Estimates, from a fitted model

# ML-estimated thermal conductivity [W/(m K)]; ML-estimated enthalpy of formation [eV/atom]; ML-estimated average volume per atom [Å³]; ML-estimated Young's modulus [GPa]
Ni₃AgF₇: 2.5 -2.05 11.77 81
Sr₂TmCu₃O₆ (P4/mmm, no. 123): 3.8 -2.23 13.33 140
SrGdZr₂O₆: 2.9 -3.71 13.64 207
CsMn₂Br₅: 0.73 -1.45 32.6 15.8
PbZr0.15Ti0.85O3: 1.8 -2.55 13.06 109
SrMg₂Bi₂: 3.8 -0.68 31.6 59
Zr₀.₂₅Hf₀.₇₅CoSb: 10 -0.74 18.35 207
Gd3Co3Sb4: 3.6 -0.77 21.1 126
K3TaSe4: 0.9 -1.27 32.7 17.5
Ag₆SiO₄(TeO₄): 1.2 -0.98 13.91 63
Sc₀.₅₂Yb₁.₄₈Si₂O₇: 3.9 -3.51 12.26 195
TmSbSn (F-43m): 16 -0.75 26.3 87
Ce₃Ti₀.₀₅Sn₀.₉₅N₀.₉₁O₀.₀₈: 3.4 -1.17 24.6 102
TmTl7As2S8: 0.38 -0.56 26.4 24.0
FeAs₀.₂Sb₁.₈: 3.6 -0.10 19.81 177
Ba3Br4O: 1.0 -2.74 32.4 35.8
LuCrSm₂O₆: 2.4 -3.50 12.52 215
Na₂ZrTeO₆: 3.7 -2.32 11.91 211
Hf2Ni2Al: 17 -0.60 15.98 165
Ca4GdAl3O10 (Cm): 2.0 -3.48 12.89 154
Ba₃InSb₃: 0.77 -1.02 38.3 44.7
CsBeCl₃: 0.8 -2.05 29.1 15.4
KSmPb₂Se₂S₂: 0.8 -1.26 28.2 54
YbSb₂Fe₂: 4.1 -0.42 20.2 78